crystal	symmetry	system	method	filled surface states above valence top [eV]
F6IrK	R-3, No. 148	(02-21) facet	ML-DFT (r2SCAN)	0.19
BaC2MgO6	P2_1/m, No. 11	(101) facet	ML-DFT (r2SCAN)	0.34
LaNaO6PdW	P2_1/m, No. 11	(100) facet	ML-r²SCAN+U	0.15
CdS	P6_3mc, No. 186	(10-12) facet	ML-r²SCAN+rVV10	0.51
SrH2P2O7	C2/c	(112) surface	ML-DFT (r2SCAN)	0.42
B2BaKO6Y	R3m, No. 160	(11-20) facet	ML-DFT (r2SCAN)	0.29
O8PtZr3	I-42m, No. 121	(112) facet	ML-DFT (r2SCAN)	0.27
O3RaTi	C2/c, No. 15	(110) facet	ML-DFT (r2SCAN)	0.41
O30SiTi14	P-42m, No. 111	(110) facet	ML-DFT (r2SCAN)	0.21
In2P4Sr3	C2/c, No. 15	(11-1) facet	ML-r²SCAN+rVV10	0.17
O4Sc2Sr	Cm, No. 8	(021) facet	ML-DFT (r2SCAN)	0.23
Ga4HgP4Se	R3m, No. 160	(21-31) facet	ML-DFT (r2SCAN)	0.18
F4W	I4_1/amd, No. 141	(001) facet	ML-DFT (r2SCAN)	0.44
Cl7SbZn	Fddd, No. 70	(011) facet	ML-r²SCAN+rVV10	0.31
CaS3Si	C2/c, No. 15	(100) facet	ML-DFT (r2SCAN)	0.28
Cl18MgNb6Tl2	R-3, No. 148	(2-1-13) facet	ML-DFT (r2SCAN)	0.16
C8H16FeN4Na2O4Cr2	P2_1/c, No. 14	(100) facet	ML-r²SCAN+rVV10	0.18
Pb2YGaS5	Cmc21	(010) surface	ML-DFT (r2SCAN)	0.35
O5PTa	Pnma, No. 62	(100) facet	ML-DFT (r2SCAN)	0.44
InGa3O6(AsO4)2	P21/m	(101) surface	ML-r²SCAN+U	0.43
Lu2Sn2O7	Fd-3m	(110) surface	ML-DFT (r2SCAN)	0.7
GeS4Sr2	Pnma, No. 62	(001) facet	ML-r²SCAN+rVV10	0.38
MgSe5Si2	P-1, No. 2	(001) facet	ML-r²SCAN+rVV10	0.19
Li2Ca8Al3Ga3O18	P2/c	(101) surface	ML-DFT (r2SCAN)	0.49
AsO4RbSr	Pnma, No. 62	(101) facet	ML-DFT (r2SCAN)	0.6
Mn2GaAlO4	P-3m1	(0001) surface	ML-DFT (r2SCAN)	0.34
AlO6SbSr2	P2_1/c, No. 14	(110) facet	ML-DFT (r2SCAN)	0.6
Ba3CrO6Sc	R-3c, No. 167	(10-11) facet	ML-r²SCAN+U	0.30
BiRuS	P2_1/c, No. 14	(001) facet	ML-DFT (r2SCAN)	0.24
KCrO3Cl	P21/c	(001) surface	ML-DFT (r2SCAN)	0.12
Be4O9Ta2	P2_1/c, No. 14	(10-3) facet	ML-DFT (r2SCAN)	0.54
GaO6SbSr2	Fm-3m, No. 225	(111) facet	ML-DFT (r2SCAN)	0.41